Estimated by a model fitted to DFT

| Crystal | Theory | Remark | Work of separation W_sep [J m⁻²] |
|---|---|---|---|
| CaWO4 (001) with a LiZn (111) overlayer | estimated r²SCAN+rVV10 | this method failed a lab check: work of separation | 0.92 |